YScBr6 (C2) | ML-r2SCAN+rVV10 | predicted least direct gap with spin-orbit coupling 3.37 eV
Au1 P2 Pt1 Ru1 (#119) | ML-r2SCAN meta-GGA | least unscreened plasma energy over polarisations 3.07 eV
Hf1 Li8 S8 Se4 Si3 (#1) | ML-r2SCAN shifted to the HSE06 gap | predicted onset above band gap 0.190 eV
Sc10Mn6Ga3W3C7 (P4/mmm) | ML-r2SCAN meta-GGA | highest plasma frequency 2.25 eV
Ge1 O5 Si1 Zn1 (#15) | ML-r2SCAN meta-GGA | predicted least direct gap with spin-orbit coupling 3.97 eV
O9 Pr2 Si3 (#176) | ML-r2SCAN meta-GGA | electron Frohlich coupling 3.52
Ge1 Hf3 P3 Si2 Ti9 (#46) | ML-r2SCAN meta-GGA | interband ε2 (2 eV) 20.4
Hf1 Ir1 Sc2 (#63) | ML-r2SCAN meta-GGA | cohesive energy 6.01 eV/atom
Bi2 Cr1 Mn1 O8 (#12) | ML-r2SCAN+U | elastic constant (C11) 332 GPa
Ca1 Ni2 O3 (#65) | ML-r2SCAN meta-GGA | elastic constant (C12) 94 GPa
Br2 Mg1 (101̄0) surface (#164) | ML-r2SCAN+rVV10 | predicted gap at face 4.99 eV
Au1 Mo4 W1 (#10) | ML-r2SCAN meta-GGA | interband ε2 (2 eV) 32.1
amorphous Fe44La37Mn19 oxide | ML-r2SCAN+rVV10 (remark: a learned potential made the glass) | mean coordination of the cations 5.72
ScZr2CuAu2Zn3 (Amm2) | ML-r2SCAN meta-GGA | lowest plasma frequency 2.18 eV
NaVCl2F4 (I4/mmm) | ML-r2SCAN+rVV10 shifted to the HSE06 gap | onset of direct absorption at 1 per μm 2.51 eV
Sc2VAlN (P4/mmm) | ML-r2SCAN meta-GGA | least unscreened plasma energy over polarisations 2.44 eV